These calculated values have been blurred a little, so none is exact

formula, symmetry, system, theory, remark, result
baddeleyite-type HfO2, -, interstitial O atom immediately neighbouring substitutional Ti on the Hf site, approximate HSE06, -, thermodynamic 0/-2 level above the valence band 2.79 eV
wurtzite GaN, P63mc, Fe at a site normally held by Ga and In substituting for Ga on neighbouring sites, approximate HSE06, -, Fermi-level-dependent binding energy at the valence band's top -0.2 eV
diamond cubic Si, -, nearest-neighbor pair of P replacing a Si atom and Au in place of one Si atom, approximate HSE06, at or just beyond a band edge in HSE06, ε(+2/+1) referenced to the valence band edge -0.55 eV